ML estimates for materials that may not exist (not simulated directly).

(0 0 1)-oriented orthorhombic InGa2Ni2Sb surface in Immm, orthorhombic
functional: ML-RPBE
RPBE ΔE_ads(*O): 1.08 eV

(1 1 3)-oriented monoclinic W2Te3 surface in C2/m, monoclinic
functional: ML-RPBE
DFT-RPBE OH adsorption energy: 0.48 eV

(0 1 0)-oriented monoclinic Sm7PN4O7 surface in C2/c, monoclinic
functional: ML-RPBE
RPBE ΔE_ads(*Cl): -1.62 eV

(10-14)-oriented trigonal Sc3Te2Se surface in P-3m1, trigonal
functional: ML-RPBE
RPBE ΔE_ads(*O): -1.38 eV

(0 1 0)-oriented monoclinic AlVSe2O8 surface in P2_1/c, monoclinic
functional: ML-RPBE
RPBE ΔE_ads(*H): 0.09 eV

(2 2 1)-oriented orthorhombic Rh6Zn5Ge surface in Cmmm, orthorhombic
functional: ML-RPBE
DFT-RPBE OH adsorption energy: 0.29 eV

(1 5 0)-oriented orthorhombic Ta4Si surface in Cmcm, orthorhombic
functional: an ML model of the study of adsorption in HSE06+D4 (starting from r²SCAN's structures)
adsorption energy ΔE_N calculated with HSE06+D4: -2.96 eV

(1 1 0)-oriented orthorhombic AgIn2NbN4 surface in Pmn2_1, orthorhombic
functional: an ML model of the study of adsorption in HSE06 (starting from r²SCAN's structures)
HSE06 ΔE_ads(S): -0.17 eV